Estimates from a network trained on simulations for materials that may not exist (not calculations)

| Crystal | Symmetry | System | Method | Remark | Result |
|---|---|---|---|---|---|
| MgZrN₂ | No. 166 | Mg-on-Zr antisite (Mg(Zr)), in the growth regime where the defect forms most readily | ML-r2SCAN with HSE06 band edges | further charges may be stable | formation energy for E_F in the middle of the band gap 1.54 eV |
| DyNiAs | No. 216 | missing As atom (v(As)), in the growth regime where the defect forms most readily | ML-r2SCAN with HSE06 band edges | further charges may be stable | formation energy for E_F in the middle of the band gap 3.01 eV |
| ordered Ga₀.₈₇₅Al₀.₁₂₅As | No. 216 | Zn substitutional on Al (Zn(Al)) | an ML model of the study of a defect (r2SCAN, against HSE06's band edges) | further charges may be stable | formation energy of the defect with the Fermi level at mid-gap, under growth conditions that favour it -0.19 eV |
| NaLuF4 | P4/nbm | interstitial F, in the growth that favours it most | ML-r2SCAN+rVV10 with HSE06 band edges | further charges may be stable | formation energy for E_F in the middle of the band gap -0.43 eV |
| Si41C39 | P-4 | P on Si's site, in the growth that favours it most | ML-r2SCAN with HSE06 band edges | further charges may be stable | formation energy for E_F in the middle of the band gap 0.40 eV |
| TlInO₂ | No. 166 | Mg substitutional on In (Mg(In)) | an ML model of the study of a defect (r2SCAN, against HSE06's band edges) | further charges may be stable | formation energy of the defect with the Fermi level at mid-gap, under growth conditions that favour it 0.59 eV |
| trirutile ZnSb₂O₆ | - | Cl substitutional on O (Cl(O)), in the growth regime where the defect forms most readily | ML-r2SCAN with HSE06 band edges | further charges may be stable | formation energy for E_F in the middle of the band gap 1.50 eV |
| ZnBi2O4 | Fd-3m | Bi vacancy, in the growth that favours it most | ML-r2SCAN with HSE06 band edges | further charges may be stable | formation energy for E_F in the middle of the band gap 1.11 eV |